Estimates from a network trained on simulations for real and hypothetical materials (not first-principles results):

Task: estimate the ML-r2SCAN with HSE06 band edges result for a Ca-on-In antisite defect (CaIn) in calcium indium sulfide (CaIn2S4) (Fddd) (defect formation energy minimized over growth conditions) (remark: further charges may be stable).
Answer: E_form (EF at midgap) 1.03 eV

Q: What does ML-r2SCAN with HSE06 band edges give for a N-on-C antisite defect (NC) in C7H4Cu2N6 (P212121) (defect formation energy minimized over growth conditions) (remark: further charges may be stable)?
A: The E_form (EF at midgap) is 0.87 eV.

Task: estimate the ML-r2SCAN with HSE06 band edges result for a Sr monovacancy (VSr) in SrCdPF (P4/nmm) (defect formation energy minimized over growth conditions) (remark: further charges may be stable).
Answer: E_form (EF at midgap) 1.82 eV

Q: What does ML-r2SCAN with HSE06 band edges give for K incorporated on the Ba sublattice (KBa) in BaIn2O4 (P21/m) (defect formation energy minimized over growth conditions) (remark: further charges may be stable)?
A: The E_form (EF at midgap) is 0.49 eV.

Task: estimate the ML-r2SCAN with HSE06 band edges result for Al incorporated on the Ge sublattice (AlGe) in Rb3AuGe4 (Pmmn) (defect formation energy minimized over growth conditions) (remark: further charges may be stable).
Answer: E_form (EF at midgap) 0.81 eV

Task: estimate the ML model of the study of a defect (r2SCAN, against HSE06's band edges) result for interstitial Cl in GaAlSbP (R3m) (remark: further charges may be stable).
Answer: defect formation energy at mid-gap under the most favorable growth conditions 2.76 eV

Task: estimate the ML-r2SCAN with HSE06 band edges result for Sm on Cd's site in Cu2CdSiTeSe3 (Cm) (in the growth that favours it most) (remark: further charges may be stable).
Answer: E_form (EF at midgap) 1.49 eV

Task: estimate the ML model of the study of a defect (r2SCAN, against HSE06's band edges) result for O in an interstitial position (O_i) in Hg3CdS4 (Pmn21) (remark: further charges may be stable).
Answer: defect formation energy at mid-gap under the most favorable growth conditions 1.47 eV

Task: estimate the ML-r2SCAN with HSE06 band edges result for Li on Mg's site in MgAl2O4 (Fd-3m) (in the growth that favours it most) (remark: further charges may be stable).
Answer: E_form (EF at midgap) -0.12 eV

Q: What does ML-r2SCAN with HSE06 band edges give for a Te-on-Mg antisite defect (TeMg) in MgTiTeO6 (P-31c) (defect formation energy minimized over growth conditions) (remark: further charges may be stable)?
A: The E_form (EF at midgap) is 0.54 eV.

Q: What does an ML model of the study of a defect (r2SCAN+rVV10, against HSE06's band edges, with one trapped carrier's self-interaction removed) give for H in an interstitial position (H_i) in magnesium telluride (MgTe) (F-43m) (remark: further charges may be stable)?
A: The defect formation energy at mid-gap under the most favorable growth conditions is 1.96 eV.

Task: estimate the ML-r2SCAN with HSE06 band edges result for Mg incorporated on the Sr sublattice (MgSr) in Sr2ThSi8O20 (I422) (defect formation energy minimized over growth conditions) (remark: further charges may be stable).
Answer: E_form (EF at midgap) 1.30 eV

Q: What does ML-r2SCAN with HSE06 band edges give for an As monovacancy (VAs) in Al2AsP (R3m) (defect formation energy minimized over growth conditions) (remark: further charges may be stable)?
A: The E_form (EF at midgap) is 2.88 eV.

Task: estimate the ML model of the study of a defect (r2SCAN+rVV10, against HSE06's band edges) result for interstitial Si in SnGe7Te8 (R3m) (remark: further charges may be stable).
Answer: defect formation energy at mid-gap under the most favorable growth conditions 2.22 eV

Q: What does an ML model of the study of a defect (r2SCAN+rVV10, against HSE06's band edges) give for Sn on Bi's site in Bi4As2Se3 (P-3m1) (remark: further charges may be stable)?
A: The defect formation energy at mid-gap under the most favorable growth conditions is 0.35 eV.

Q: What does an ML model of the study of a defect (r2SCAN, against HSE06's band edges) give for Mn incorporated on the Mg sublattice (MnMg) in BaSr2Mg4Ni2O9 (Pmn21) (remark: further charges may be stable)?
A: The defect formation energy at mid-gap under the most favorable growth conditions is 0.33 eV.

Task: estimate the ML-r2SCAN with HSE06 band edges result for Li on Mg's site in MgSc2S4 (Fd-3m) (in the growth that favours it most) (remark: further charges may be stable).
Answer: E_form (EF at midgap) 0.28 eV

Q: What does ML-r2SCAN with HSE06 band edges give for a Ba self-interstitial (Ba_i) in barium tellurate (BaTeO4) (P2/c) (defect formation energy minimized over growth conditions) (remark: further charges may be stable)?
A: The E_form (EF at midgap) is 2.99 eV.

Task: estimate the ML-r2SCAN with HSE06 band edges result for a Te monovacancy (VTe) in K2Cu3AlTe4 (C222) (defect formation energy minimized over growth conditions) (remark: further charges may be stable).
Answer: E_form (EF at midgap) 2.34 eV

Task: estimate the ML model of the study of a defect (r2SCAN, against HSE06's band edges) result for H in an interstitial position (H_i) in Ge3SiO8 (Cmmm) (remark: further charges may be stable).
Answer: defect formation energy at mid-gap under the most favorable growth conditions 0.81 eV

Q: What does ML-r2SCAN with HSE06 band edges give for N incorporated on the O sublattice (NO) in Ba2Ca(BO3)2 (C2/m) (defect formation energy minimized over growth conditions) (remark: further charges may be stable)?
A: The E_form (EF at midgap) is 1.73 eV.

Q: What does ML-r2SCAN with HSE06 band edges give for a N monovacancy (VN) in B14H30C7N6O18 (Pm) (defect formation energy minimized over growth conditions) (remark: further charges may be stable)?
A: The E_form (EF at midgap) is 2.57 eV.

Q: What does ML-r2SCAN with HSE06 band edges give for Cd on Te's site in MgCdTeS (I4/mmm) (in the growth that favours it most) (remark: further charges may be stable)?
A: The E_form (EF at midgap) is 1.25 eV.

Q: What does ML-r2SCAN with HSE06 band edges give for a Co monovacancy (VCo) in RbNaCoMnSe3 (P21/m) (defect formation energy minimized over growth conditions) (remark: further charges may be stable)?
A: The E_form (EF at midgap) is 0.61 eV.

Q: What does ML-r2SCAN+rVV10 with HSE06 band edges give for a Gd monovacancy (VGd) in RbGdS2 (R-3m) (defect formation energy minimized over growth conditions) (remark: further charges may be stable)?
A: The E_form (EF at midgap) is 2.72 eV.

Task: estimate the ML-r2SCAN+rVV10 with HSE06 band edges result for Li incorporated on the Cd sublattice (LiCd) in MgCdSn2As4 (I-4) (defect formation energy minimized over growth conditions) (remark: further charges may be stable).
Answer: E_form (EF at midgap) 0.60 eV

Task: estimate the ML-r2SCAN with HSE06 band edges result for La incorporated on the Sr sublattice (LaSr) in Sr3(BO3)P (P63/mmc) (defect formation energy minimized over growth conditions) (remark: further charges may be stable).
Answer: E_form (EF at midgap) 0.02 eV

Q: What does an ML model of the study of a defect (r2SCAN+rVV10, against HSE06's band edges) give for interstitial H in Cs3BiO (Cm) (remark: further charges may be stable)?
A: The defect formation energy at mid-gap under the most favorable growth conditions is 0.88 eV.

Q: What does ML-r2SCAN with HSE06 band edges give for a Li-on-Sb antisite defect (LiSb) in Li4Ta3SbO12 (R3) (defect formation energy minimized over growth conditions) (remark: further charges may be stable)?
A: The E_form (EF at midgap) is 3.49 eV.

Q: What does ML-r2SCAN with HSE06 band edges give for a S monovacancy (VS) in arsenic pentasulfide (As2S5) (P-1) (defect formation energy minimized over growth conditions) (remark: further charges may be stable)?
A: The E_form (EF at midgap) is 0.50 eV.

Task: estimate the ML-r2SCAN with HSE06 band edges result for C incorporated on the O sublattice (CO) in Sn5W8O22 (P63/m) (defect formation energy minimized over growth conditions) (remark: further charges may be stable).
Answer: E_form (EF at midgap) 3.62 eV

Q: What does ML-r2SCAN+rVV10 with HSE06 band edges give for Si on P's site in CdIn4P4Se (R3m) (in the growth that favours it most) (remark: further charges may be stable)?
A: The E_form (EF at midgap) is 1.00 eV.